Estimates, from a fitted model

For each compound: ML-estimated band gap energy [electronvolts]; ML-estimated formation enthalpy [eV atom⁻¹]; ML-estimated Debye θ [K]; ML-estimated thermal conductivity [W m⁻¹ K⁻¹]; ML-estimated bulk modulus K [GPa]
FeV1.2Nb0.8O4 = 1.06 -2.36 466 3.8 150
Cs2Ga2.1Al0.9CuSe6 = 2.11 -1.06 185 0.63 28
NiAgAsO4 = 2.80 -1.22 349 2.3 100
Tl0.9Na0.1F (Pm-3m, no. 221) = 3.84 -1.81 144 0.56 27
Cs2TaCuSe4 = 2.35 -1.10 132 0.76 17
Cu1.84Ag0.16La3Se4 = 1.37 -1.63 252 1.1 64
AgLiSe = 1.22 -0.73 231 1.0 50
Tb3Zn3P3RuO5 = 1.44 -2.18 347 2.5 120
WPr2O6 = 3.59 -3.19 372 2.5 130
LiSmSiS4 = 3.41 -1.60 303 1.3 47
SrTa2As2O11 = 3.81 -2.48 369 2.5 65
HfSi0.99Ge0.01O4 = 7.71 -3.55 618 11 250
RbCuF3 = 3.24 -2.39 303 2.0 49
SnCa2Se4 (Pnma, no. 62) = 1.65 -1.43 212 1.4 36
Al3CuTe5 = 2.09 -0.55 223 3.7 42
K0.06Rb2.94Ge2Br7 = 2.74 -1.31 138 0.42 11
Cs2SnI5.5Br0.5 = 1.24 -1.10 101 0.37 11
Rb0.3K0.7Cl = 8.22 -2.26 207 2.9 18
BaS0.36Se0.64 = 3.42 -2.37 217 3.4 43
Rb3Ho6Sc4Ag9S21 = 2.01 -1.56 249 0.8 60
SrTl4Te3 = 0.77 -0.64 126 0.61 27
Al3BiBa6S12 (P2_1/c, no. 14) = 2.59 -1.89 230 0.70 41
ZnAl1.36Fe0.64O4 = 2.68 -2.61 663 6.1 190
GaGe2SbO7 = 4.25 -1.84 346 2.6 55